According to ML-r²SCAN, Be5Au on diamond(001) has an interfacial energy per unit area (γ_int) of 2.90 J/m^2. At the ML-r²SCAN level, Fe-B-Ti metallic glass (22 at.% B and 9 at.% Ti, balance Fe) (remark: a learned potential made the glass) shows a formation energy E_f of -0.03 eV atom⁻¹. According to ML-HSE, the (010) surface of K2VAs2 (Ibam) (from the bulk band edges) has a VBM depth below vacuum of 2.31 eV. According to ML-r²SCAN, Sr2Au3Zn4Ga (#115) has an estimated band gap of 0.00 eV. According to ML-r²SCAN, a RhCu/a-HfO2 stack (remark: a learned potential made the glass; this method failed a lab check) has a gate electrode EWF of 4.40 eV. At the ML-r2SCAN+rVV10 level, amorphous Ag29Se58Te13 (remark: a learned potential made the glass) shows a Young modulus of 29.1 GPa. According to ML-r²SCAN, Sr3SnO5 (P4/ncc) has a ΔE_f of -2.63 eV atom⁻¹. According to ML-HSE, a V_Ir center in Ta2Ir2SnGe (#6) (remark: further charges may be stable) has an E(0/+) - E_VBM of 1.27 eV. At the ML-r²SCAN level, YPd3 on Si(001), with segregated B shows an interfacial energy per unit area (γ_int) of 0.25 J/m^2. At the ML-HSE level, Cu3VS3Se (#160) shows an ε_∞ of 6.22. According to ML-HSE, FrRbBa2Mn3F18 (P-1) has an estimated band gap of 4.51 eV. At the ML-r²SCAN level, a Fe3Ga contact to 6H-SiC(000-1) shows an interfacial energy per unit area (γ_int) of 2.92 J/m^2. At the ML model of a dielectric-dependent hybrid + spin-orbit coupling level, β-Al0.75In0.5Ga0.75O3/β-AlIn0.5Ga0.5O3 on β-Al1.25Ga0.75O3(−201) (remark: this method failed a lab check) shows a ΔE_v (β-Al0.75In0.5Ga0.75O3 relative to β-AlIn0.5Ga0.5O3) of 0.07 eV. At the ML-r2SCAN with hybrid band edges level, amorphous Ba0.8Be0.2O1 on Si (remark: a learned potential made the glass; this method failed a lab check) shows a conduction band offset (CBO, Ba0.8Be0.2O1 minus Si) of 0.98 eV. According to ML-r²SCAN, PtAgSn2 (#59) has a plasma energy of 5.73 eV. According to ML-r2SCAN+rVV10, In8Al4SbAs11 (#1) has an estimated band gap of 0.80 eV.